Estimates, from a fitted model

# ML-estimated ΔH_f [eV/atom]; ML-estimated highest phonon frequency [wavenumbers]
CuPH3O5 = -1.5 3474
Hf4Ga = -0.30 194
CoSO3 (Pnma, #62) = -1.3 1068
BaTa2MoO9 = -2.9 1010
TeSeO5 = -0.9 907
NiCr8 = 0.07 331
K2N2H2O5 = -0.9 2318
Mg4Al = -0.03 309
Mg2IN = -1.0 535
K2Ca2PtBr8 = -1.8 246
ScBr3 (scandium tribromide) = -2.0 283
SbS2 = -0.25 427
GdO (gadolinium(II) oxide) = -3.1 293
Ga3CoC4 = 0.11 920
Mg2MnMoO6 = -2.5 792
Hf0.04Zr0.96N0.56 = -1.5 526
K4Be3Al2I2O7 = -2.6 1123
HoSn4Ni = -0.47 205
ordered Br2.5Cl0.5O7 = -0.02 1100
CaBeH4 = -0.39 1806
Zn3Sc = -0.39 246
NH4BrO4 = -0.30 3524
Sr3Y4O9 = -3.6 660
BeAs2 = -0.25 541
YAl3Co (Pnma) = -0.56 372
Mo0.2W0.8N0.98 = -0.32 586
Lu5Sn3 = -0.75 185
OCd13 = -0.12 199
TlBr3 (thallium tribromide) = -0.58 220
Cr6Ni3Ir2S15 = -0.74 390
Gd4N3 = -1.5 408
SrHgSe3 = -1.0 233